## AgNiO(SbO₄) [P1̄]
ML-r²SCAN+U results
estimated volume deformation potential of the band gap aV: 0.11 eV